Estimated by a model fitted to DFT

Rh(100) on AgCuS(001) | estimated r2SCAN+rVV10 (remark: this method failed a lab check: work of separation) | interfacial work of separation 3.01 J/m²
Cr(110) on RuB2(210) (ruthenium diboride structure) | estimated r2SCAN+rVV10 (remark: this method has passed no lab check, and failed one on pairs that react) | interfacial work of separation 3.95 J/m²
NbGa3(112) on CoGa(110) | estimated r2SCAN+rVV10 | interfacial work of separation 2.63 J/m²
TaN(11-20) (P-6m2) on WSe2(0001) | estimated r2SCAN+rVV10 (remark: this method failed a lab check: work of separation) | interfacial work of separation 1.18 J/m²
Si-terminated Mo3Si(110)/Ti(0001) interface | estimated r2SCAN+rVV10 (remark: this method has passed no lab check, and failed one on pairs that react) | interfacial work of separation 4.66 J/m²
Ta2N(0001) on Pt2B(10-10) | estimated r2SCAN+rVV10 | interfacial work of separation 5.59 J/m²
P213 RhSi(111) on R-3m Sb2Te2Se(0001) | estimated r2SCAN+rVV10 (remark: this method failed a lab check: work of separation) | interfacial work of separation 1.2 J/m²
C54-type TiSi2(111)/Rh(001) interface | estimated r2SCAN+rVV10 (remark: this method has passed no lab check, and failed one on pairs that react) | interfacial work of separation 5.27 J/m²